Calculated results with some random noise added

Within approximate HSE, a P atom occupying a Ge lattice site paired with a P atom occupying a Ge lattice site in α-quartz GeO2 (remark: the host may rearrange around P_Ge–P_Ge(0); the host may rearrange around P_Ge(-1)) is found to have a pair binding energy for P(Ge)^{-1} + P(Ge)^{+1} → (P(Ge)–P(Ge))^{0} (positive means attraction) of 1.2 eV.

Within approximate HSE, Ga on As's site next to N on As's site in zinc-blende GaAs in F-43m is found to have a pair binding energy for Ga(As)^{-1} + N(As)^{0} → (Ga(As)–N(As))^{-1} (positive means attraction) of -0.24 eV.

Within approximate HSE, diffusion of interstitial B in 4H-SiC in P63mc, No. 186 (+1 charge state) is found to have a migration energy for two-dimensional diffusion in the (0 0 1) plane of 1.03 eV.

Diffusion of interstitial S in β-Ga2O3 in C2/m, No. 12 (+2 charge state) was studied in approximate HSE, where its migration energy barrier along the [0 1 0] direction equals 1.39 eV.

Within approximate HSE, a missing Al atom paired with a Ga atom occupying an Al lattice site in AlN (remark: Ga_Al–v_Al can rearrange into a lower defect) is found to have an ε(-3/-2) − Ev of 3.1 eV.

A La atom occupying a Zr lattice site paired with a Cl atom occupying an O lattice site in monoclinic ZrO2 was studied in approximate HSE, where its pair binding energy for Cl(O)^{+1} + La(Zr)^{-1} → (Cl(O)–La(Zr))^{0} (positive means attraction) equals 0.8 eV.

A H interstitial defect paired with a Si atom occupying an Y lattice site in cubic Y2O3 in Ia-3, No. 206 was studied in approximate HSE, where its pair binding energy for Si(Y)^{+1} + H(i)^{+1} → (Si(Y)–H(i))^{+2} (positive means attraction) equals 0.37 eV.

Diffusion of interstitial W in Si (+1 charge state, unpaired electrons: 1) was studied in approximate r²SCAN (remark: If the spin changes on the way, to 3 unpaired electrons, the barrier in r2SCAN could be as low as 2.05 eV; If the spin changes on the way, to 3 unpaired electrons, the barrier in HSE06 could be as low as 1.92 eV), where its migration barrier in all three dimensions equals 2.38 eV.